Values estimated by a neural network for possibly hypothetical materials

[ML-r2SCAN] Ta3Lu/a-HfO2 gate stack (remark: a learned potential made the glass): unrelaxed work of separation = 3.6 J/m²
[ML-r2SCAN] monoclinic MnFe28Co7Ni4F4(11-1) surface in No. 8: work function = 4.2 eV
[ML-r2SCAN with HSE06 band edges] rhombohedral In2O3 (indium oxide) in No. 167, zirconium interstitial (remark: further charges may be stable): transition level above valence band (+1/0) = 2.7 eV
[ML-r2SCAN+U] Ba2FeO3H in P4/nmm: shear modulus = 40 GPa
[ML-r2SCAN] tetragonal W2GeCo3 in No. 99: bulk modulus = 250 GPa
[ML-r2SCAN] cubic Ge2Te2Pt4Pb in No. 225 (remark: without LO-TO splitting): top optical phonon = 205 cm-1
[ML-HSE06] LaEr3Cu12P8 in Pmmm (remark: 4f levels left out): predicted band gap = 0.0 eV
[ML-r2SCAN+rVV10] NaFO4·2H2O in P-1: shear modulus = 7 GPa
[ML-r2SCAN+rVV10] triclinic Sr6Y3Al2GaTe15(11-1) surface in No. 2, from the bulk band edges: ionization energy = 5.3 eV
[ML-HSE06] triclinic PtS2O8 in No. 2: predicted band gap = 3.3 eV
[ML-r2SCAN] amorphous strontium silicon oxynitride (Sr0.51Si0.49O0.907N0.389) (remark: a learned potential made the glass): formation energy = -2.6 eV/atom
[ML-HSE06] trigonal Ba2SrTe3(0001) surface in No. 147, from the bulk band edges: ionization energy = 4.1 eV
[ML-r2SCAN+rVV10] cubic CsAu(110) on tetragonal SnO2(100) (remark: this method failed a lab check): work of separation = 0.8 J/m²
[ML-r2SCAN+rVV10] a-Si0.47Sc0.28K0.17Y0.08Ox (remark: a learned potential made the glass): formation energy = -3.2 eV/atom
[ML-r2SCAN] amorphous silicon magnesium titanium oxynitride (Si0.46Mg0.43Ti0.11O1.122N0.298) (remark: a learned potential made the glass): predicted gap with tail states = 2.5 eV
[ML-r2SCAN] monoclinic Bi5O2S5 in No. 12: energy of formation = -0.6 eV/atom